Rough figures, taken from calculations and perturbed at random.

For an arsenic triselenide (010) [P21/c]/Sr2GeSe4 (100) [Ama2] stack, the conduction offset (film less substrate) at the approximate r²SCAN+rVV10 with HSE06 band edges level of theory is about -0.99 eV.
This section concerns a substitutional Al impurity (Ge or Si site) at the Si0.5Ge0.5-on-Si(111) interface (2D concentration of 1.95×10¹⁴ atoms per cm²) (remark: the alloy is an ordered stand-in), whose energy relative to the main interface site (in place of Si, in the second atomic layer of Si0.5Ge0.5) in approximate HSE06 is -0.03 eV.
Going by approximate HSE06, the metastable transition level below conduction band (-2/-3) for a defect pair of a Sr substitutional on Zr and a Mg substitutional on Zr in baddeleyite (zirconium(IV) oxide) (remark: the host may rearrange around Mg_Zr–Sr_Zr(-2)) should be about 2.99 eV.
For a defect pair of an In substitutional on Ga and a C substitutional on N in hexagonal gallium mononitride (remark: C_N–In_Ga(+5) may not be converged), the metastable transition level above valence band (+5/+4) at the approximate r²SCAN level of theory is about 0.43 eV.
Note on Sn_Ge or Sn_Si at the Ge/Si0.25Ge0.75(001) heterointerface (2D concentration of 1.59×10¹⁴ atoms per cm²) (remark: the alloy is an ordered stand-in): energy relative to the main interface site (in place of Ge, in the second atomic layer of Ge) with approximate r²SCAN is -0.01 eV.
The entry for a defect pair of interstitial H and a C substitutional on N in zinc-blende boron nitride records the approximate r²SCAN metastable transition level above valence band (-1/-2) as 4.14 eV.
What does approximate HSE06 give for the metastable transition level above valence band (-1/-2) of Ca on Y's site next to Ca on Y's site in cubic Y2O3 (Ia-3)? about 0.97 eV.
The shift of the electron barrier that approximate HSE06+SOC assigns to the Si0.5Ge0.5/amorphous Ti0.50(Si,Ge)0.50 contact (wide sample 4) with Ge replaced by In in atomic layer 1 (site 4, 3 Ti and 3 Si nearest neighbours) is -0.21 eV.
At the approximate r²SCAN+rVV10 with HSE06 band edges level, the hole barrier for iron platinum (001) [P4/mmm] on a carbon (100) [Fd-3m] substrate (remark: this method failed a lab check: a barrier's change between two metals on one substrate) is about 1.0 eV.
For the electron barrier of Pt2Te3 on O-terminated diamond(110) (remark: this method failed its lab check), approximate r²SCAN with HSE06 band edges yields 3.04 eV.
In approximate r²SCAN, the binding energy (positive if they attract) (F_O(+1) + Zr_Si(0) → F_O–Zr_Si(+1)) associated with a defect pair of a Zr substitutional on Si and a F substitutional on O in alpha-quartz silicon(IV) oxide is 1.39 eV.
If you need the unrelaxed work of separation for monolayer molybdenum disulfide/nickel disilicide (110), approximate r²SCAN+rVV10 gives about 0.1 J/m².
Within approximate HSE06, the top of the highest hop in which the guest moves for diffusion of the Cd_Zn-Va_Zn complex in wurtzite zinc monoxide (P63mc, charge state -2) comes to about 0.6 eV.
Going by approximate HSE06, the metastable transition level above valence band (+2/+1) for S on O's site next to Y on Hf's site in monoclinic HfO2 (P21/c) (remark: a level of S_O–Y_Hf may be missing) should be about 1.00 eV.
At the approximate r²SCAN level, the energy relative to the main interface site (in place of Ga, in the seventh atomic layer of GaAs) for boron sitting on aluminum or gallium sites where the Al0.25Ga0.75As layer meets the underlying GaAs(001) (2D concentration of 1.56×10¹⁴ atoms per cm²) is about 0.01 eV.
